Rough figures, taken from calculations and perturbed at random

## monoclinic HfO2, N_i interstitial
approximate HSE06 results
remark: N_i can rearrange into a lower defect
E_C − ε(0/-1): 3.11 eV

## quartz (SiO2) in P3221, boron in place of one silicon atom beside an aluminum atom occupying a silicon site
approximate HSE06 results
-1/-2 thermodynamic level below the CBM: 4.4 eV